A fitted model's guesses for known or invented materials:

[ML-r²SCAN+rVV10] BaTi3Bi4 (#69): ε_2^inter(2 eV) = 18.5
[ML-r²SCAN+rVV10] Ba4CdHg2Te5S2 (P21), at 300 K: median lifetime of heat-carrying phonons = 11.9 ps
[ML-DFT (r2SCAN)] Na2In2SeS3 (#5): ratio of bulk modulus to shear modulus = 3.07
[ML-DFT (r2SCAN)] Ta2CN (I-4m2), neutral N vacancy, N-rich: Δμ_tot = 0.00 μB
[ML-r²SCAN+rVV10] Y6GeSbAs3Se (#166): unscreened free-carrier plasma energy ħω_p = 2.27 eV
[ML-DFT (r2SCAN)] SrPb3O4 (#36): spin-orbit-corrected cohesive energy E_coh = 3.90 eV atom⁻¹
[ML-hybrid DFT (HSE06)] Ra3CaO4 (Pm-3m): reflectance R (hν < E_g) = 0.105
[ML-r²SCAN+U+rVV10 shifted to the HSE06 gap] MnSb2O3Cl2 (P-1): refractive-index anisotropy at 589 nm = 0.136
[ML-DFT (r2SCAN)] Ca6Ho4Ga30Ru5 (#164): optical dielectric constant (real part, 633 nm) = 2.3
[ML-r²SCAN shifted to the HSE06 gap] La(SH)2Br (P21/m): energy at which direct absorption first reaches 1 per micrometre = 4.08 eV
[ML-DFT (r2SCAN)] BaMg3Ga2 (#12): product of resistivity and electron mean free path along the most favourable axis = 17.0 ×10⁻¹⁶ Ω m²
[ML-r²SCAN+rVV10 and r²SCAN] Ba4P2O (#82): (e_31,f²/ε)_max = 1.62 GPa
[ML-DFT (r2SCAN)] Co2TaAl (P63/mmc): Fermi-surface rms average of v_F = 1.84 ×10⁵ m/s
[ML-DFT (r2SCAN)] Cu2SiO3 (#63), at 300 kelvin: lattice thermal conductivity κ_L for 100 nm grains = 3.77 W/(m K)
[ML-DFT (r2SCAN)] Y2InRhGa (#44): shear wave velocity = 2.23 km s⁻¹
[ML-DFT (r2SCAN)] Zr2PdZn6 (#164): lightness in the CIE L*a*b* color space = 77.8